Estimates for ideal, clean interfaces

ML-r2SCAN+rVV10 run on ZnO(101̄0) (P6₃mc) with a CoSn(202̄1) (P6/mmm) overlayer (remark: this method failed a lab check: work of separation) finished: work of separation = 1.24 J/m²
ML-r2SCAN+rVV10 run on Fm-3m LaSb(100) on P6/mmm NbB2(0001) finished: work of separation = 2.47 J/m²
ML-r2SCAN+rVV10 run on CuAu₃(111) (Pm3̄m) with a PrCd(111) (Pm3̄m) overlayer finished: work of separation = 2.59 J/m²
ML-r2SCAN+rVV10 run on Pm-3m HfRu(110) on F-43m ErNiSb(110) (remark: this method failed a lab check: work of separation) finished: work of separation = 3.31 J/m²
ML-r2SCAN+rVV10 run on AuSn₄(001) (Ccce) with a Bi₄Se₃(0001) (R3̄m) overlayer finished: work of separation = 0.49 J/m²
ML-r2SCAN+rVV10 run on Fm-3m Co2MnSn(100) on R-3m KDyS2(10-14) (remark: this method failed a lab check: work of separation) finished: work of separation = 1.74 J/m²
ML-r2SCAN+rVV10 run on Al(100) (Fm3̄m) with a V₃B₂(201) (P4/mbm) overlayer finished: work of separation = 3.68 J/m²
ML-r2SCAN+rVV10 run on In₄Se₃(010) (Pnnm) with a PbSe(100) (Fm3̄m) overlayer finished: work of separation = 0.21 J/m²
ML-r2SCAN+rVV10 run on CoPt(001) (P4/mmm) with a Pd₃Te₂(010) (Cmcm) overlayer finished: work of separation = 3.01 J/m²
ML-r2SCAN+rVV10 run on rock salt-type LiCl(110) with a Cu(001) overlayer (remark: this method failed a lab check: a work of adhesion's change between two substrates) finished: work of separation = 0.56 J/m²
ML-r2SCAN+rVV10 run on ZnSe(100) (F4̄3m) with an YGe₃(010) (Cmcm) overlayer (remark: this method failed a lab check: work of separation) finished: work of separation = 1.67 J/m²
ML-r2SCAN+rVV10 run on YSi(111) (Cmcm) with a Ca(111) (Fm3̄m) overlayer finished: work of separation = 1.45 J/m²
ML-r2SCAN+rVV10 run on P63/mmc Ta2AlC(0001) on Pnma TiB(101) finished: work of separation = 4.8 J/m²
ML-r2SCAN+rVV10 run on Nb₅Ge₃(101) (I4/mcm) with a Ti(0001) (P6₃/mmc) overlayer finished: work of separation = 4.42 J/m²
ML-r2SCAN+rVV10 run on P-6m2 NbN(10-10) on Pnna BiTaO4(010) (remark: this method failed a lab check: work of separation) finished: work of separation = 0.41 J/m²
ML-r2SCAN+rVV10 run on Cmcm TiSi2(010) on Fm-3m DyH2(110) finished: work of separation = 2.27 J/m²
ML-r2SCAN+rVV10 run on CsF(100) (Fm3̄m) with a Ni₃Sn₄(100) (C2/m) overlayer (remark: this method failed a lab check: work of separation) finished: work of separation = 0.7 J/m²
ML-r2SCAN+rVV10 run on Fd-3m ScNi2(111) on Fm-3m Cu(110) finished: work of separation = 3.5 J/m²
ML-r2SCAN+rVV10 run on ZrTe₃(001) (P2₁/m) with a ThP(100) (Fm3̄m) overlayer finished: work of separation = 1.06 J/m²
ML-r2SCAN+rVV10 run on TaRu(101) (P4/mmm) with a Co(100) (Fm3̄m) overlayer finished: work of separation = 4.99 J/m²
ML-r2SCAN+rVV10 run on R-3m Sb(01-15) on P63mc CdSe(0001)A (remark: this method failed a lab check: work of separation) finished: work of separation = 0.65 J/m²
ML-r2SCAN+rVV10 run on Sr₂Nb₅O₉(001) (P4/mmm) with an YGe₃(010) (Cmcm) overlayer finished: work of separation = 1.78 J/m²
ML-r2SCAN+rVV10 run on SrCaSi(001) (Pnma) with a ScNi₂(111) (Fd3̄m) overlayer (remark: this method failed a lab check: work of separation) finished: work of separation = 2.49 J/m²
ML-r2SCAN+rVV10 run on Ba₃MgNb₂O₉(011̄1) (P3̄m1) with a B₁₃C₂(011̄5) (R3̄m) overlayer (remark: this method failed a lab check: work of separation) finished: work of separation = 2.77 J/m²
ML-r2SCAN+rVV10 run on MgAu(110) (Pm3̄m) with a Mo₂N(101) (I4₁/amd) overlayer finished: work of separation = 2.91 J/m²
ML-r2SCAN+rVV10 run on Ir₄Si₅(001) (P2₁/m) with a Ta₂Se(001) (P4/nmm) overlayer finished: work of separation = 0.81 J/m²
ML-r2SCAN+rVV10 run on CaUO₄(011̄2) (R3̄m) with a CrB(111) (Cmcm) overlayer (remark: this method failed a lab check: work of separation) finished: work of separation = 1.58 J/m²
ML-r2SCAN+rVV10 run on La₂O₂Se(011̄1) (P3̄m1) with a FeSi₂(110) (Cmce) overlayer finished: work of separation = 1.02 J/m²
ML-r2SCAN+rVV10 run on InSe(0001) (R3m) with a CoPt(100) (P4/mmm) overlayer (remark: this method failed a lab check: work of separation) finished: work of separation = 1.12 J/m²
ML-r2SCAN+rVV10 run on SiGe(110) (F4̄3m) with a Pt₃Si(111̄) (C2/m) overlayer (remark: this method failed a lab check: work of separation) finished: work of separation = 2.94 J/m²
ML-r2SCAN+rVV10 run on SnS(100) (Pnma) with a Ni₂Ge(100) (Pnma) overlayer (remark: this method failed a lab check: work of separation) finished: work of separation = 1.05 J/m²
ML-r2SCAN+rVV10 run on AlPO₄(101̄0) (P3₁21) with a Co₂Si(001) (Pnma) overlayer (remark: this method failed a lab check: work of separation) finished: work of separation = 0.87 J/m²